Output of a DFT surrogate for known or invented materials

| Formula | Space group | Theory | 400–700 nm absorption cross section per volume of a sphere in water in the small-particle limit [μm²/μm³] |
|---|---|---|---|
| Ti₂Co₂Mg | P4/mbm, no. 127 | ML-r2SCAN | 10.9 |
| Hf4Zr5 | I4/mmm | ML-r2SCAN | 17.6 |
| CsY6Be12Ru3 | Cmmm | ML-r2SCAN | 20.4 |
| Ni₅Ga₂Zr | I4/mmm, no. 139 | ML-r2SCAN | 14.0 |
| BaSn2CuAu4 | R-3m | ML-r2SCAN | 16.7 |
| Ca₆AuBi₅ | Cmmm, no. 65 | ML-r2SCAN | 26.9 |
| Er₃CoSi₃ | C2/m, no. 12 | ML-r2SCAN | 13.7 |
| BaNi₄Al | Cccm, no. 66 | ML-r2SCAN | 19.8 |
| Zr₂TaRh₅C₂ | P-31m, no. 162 | ML-r2SCAN | 10.0 |
| Cu₄Ag₄PdRh₃ | C2/m, no. 12 | ML-r2SCAN | 17.0 |
| CuNiAgSb₄ | Cm, no. 8 | ML-r2SCAN | 13.6 |
| TmAsS | Pnma, no. 62 | ML-r2SCAN | 17.8 |
| SrY₄HoSc₃Se₇ | Cmcm, no. 63 | ML-r2SCAN | 36.7 |
| NaSc₅N₅ | P4/mmm, no. 123 | ML-r2SCAN | 6.90 |
| Ti6O2N | P-31m | ML-r2SCAN | 14.2 |
| HfZn₂In | P4/mmm, no. 123 | ML-r2SCAN | 11.8 |
| Mg₂IrGa₃Al₄ | P-4m2, no. 115 | ML-r2SCAN | 9.1 |
| OPdN₂ | P-3m1, no. 164 | ML-r2SCAN | 24.0 |
| Ba₂Pd₆AlAs | R-3m, no. 166 | ML-r2SCAN | 18.9 |
| Y3Sn3Sb2Te9S2 | R-3 | ML-r2SCAN+rVV10 | 9.3 |
| Mg₄Ta₈Ga₁₀Ag₂Os | P-42m, no. 111 | ML-r2SCAN | 11.5 |
| Rh₃Si | I-4, no. 82 | ML-r2SCAN | 12.6 |
| Ti₂Fe₂Ir₂AlGe | P-4m2, no. 115 | ML-r2SCAN | 7.56 |
| BaAgAs₂ | Cmcm, no. 63 | ML-r2SCAN | 20.9 |